Estimates only: a machine-learned model predicted what each named method would give, and no value below is a calculation or measurement. Some random noise has been added.

Using surrogate HSE06 hybrid DFT, we find that the sequential binding energy (energy with which the preformed neutral cluster holds one further neutral interstitial) for the W_i defect added to the Sn2V cluster in diamond-cubic Ge is about 2.33 eV.
For the association energy (neutral pair from neutral constituents, energy released on pairing) of interstitial Zr next to a Pd-on-Ge substitution (Zrᵢ–Pd_Ge) in zinc-blende GeSi (ordered alloy phase), surrogate HSE06 hybrid DFT yields 2.0 eV.
For a system consisting of the carbon–ruthenium complex (C(Ge)–Ru(i)) in zinc-blende SiGe (F-43m, an ordered alloy), the surrogate HSE06 hybrid DFT binding energy E_b for neutral defects (positive = bound) is 0.35 eV.
Entry for Li(Si)–Y(Ge) in zinc-blende SiGe (ordered arrangement of the alloy atoms): surrogate HSE06 hybrid DFT association energy (positive if bound) for neutral pair from neutral constituents = 3.2 eV.
In this work, the pairing energy for neutral defects (positive = bound) for substitutional vanadium on the Ge site next to substitutional Re on the Ge site in zinc-blende SiGe (ordered alloy) at the surrogate HSE06 hybrid DFT level is 1.11 eV.
The complex binding energy (energy released on pairing) for neutral defects obtained with surrogate HSE06 hybrid DFT for Cr on Si's site next to O on Ge's site in zinc-blende SiGe (F-43m, an ordered alloy) is 2.74 eV.
According to surrogate HSE06 hybrid DFT, the total vacancy-dopant binding energy for a cluster of one Al and three Bi substituted next to a vacancy in diamond cubic Si (remark: all defects neutral) equals 6.9 eV.
Surrogate HSE06 hybrid DFT E_bind (neutral defects, positive means attraction) for the complex formed by B at a substitutional site and Cd at a substitutional site (BGe–CdGe) in diamond-cubic Ge: about 0.7 eV.
The surrogate HSE06 hybrid DFT value of the pair binding energy (positive = bound) for neutral pair from neutral constituents for the complex formed by a substitutional lanthanum impurity and aluminum in an interstitial position in Si-I is 2.8 eV.
Density functional theory with surrogate HSE06 hybrid DFT puts the association energy for neutral pair from neutral constituents (> 0 is attractive) for C on Ge's site next to interstitial vanadium in diamond-cubic Ge (Fd-3m) at 1.7 eV.
If surrogate HSE06 hybrid DFT is used for Te on Ge's site next to interstitial Nb in diamond-cubic Ge (Fd-3m), the resulting E$_{b}$ (neutral defects, energy cost of separating the pair) is 0.73 eV.
Our surrogate HSE06 hybrid DFT estimate of the stepwise interstitial binding energy for an interstitial Zn atom bound to the dopant-decorated vacancy Be4V in α-germanium (remark: all defects neutral) is about 3.0 eV.
The short answer is that the surrogate HSE06 hybrid DFT binding energy E_b (isolated defects minus complex) for neutral defects for cobalt on the silicon site neighboring lanthanum on the germanium site in zinc blende SiGe (chemically ordered alloy) is 1.7 eV.
Based on surrogate HSE06 hybrid DFT, the pairing energy (energy cost of separating the pair) for neutral defects for the Ag–Ti complex (Ag_i–Ti_Si) in silicon-I is estimated at 2.4 eV.
Checked the surrogate HSE06 hybrid DFT association energy for neutral pair from neutral constituents (positive means attraction) for interstitial Al next to interstitial Mo in diamond cubic Si (Fd-3m) and got about 0.8 eV.
The vacancy-dopant cluster binding energy (amount by which the neutral cluster lies below all its isolated neutral parts) that surrogate HSE06 hybrid DFT assigns to a vacancy decorated with one S and one Al on adjacent substitutional sites in silicon-I is 4.4 eV.
